ML MoS2 on a Fe (110) electrode; ML-r2SCAN+rVV10 with HSE06 band edges (remark: this method failed a lab check); n-type barrier height: 0.8 eV
monolayer ZrS2 on Ir(100); ML-r2SCAN+rVV10 with HSE06 band edges (remark: this method failed a lab check); n-type barrier height: 0.7 eV
monolayer h-BN on Ti2CCl2; ML-r2SCAN+rVV10 with HSE06 band edges (remark: this method failed a lab check); n-type barrier height: 3.7 eV
monolayer SnSe on RuAl(110); ML-r2SCAN+rVV10 with HSE06 band edges (remark: this method failed a lab check); n-type barrier height: 0.7 eV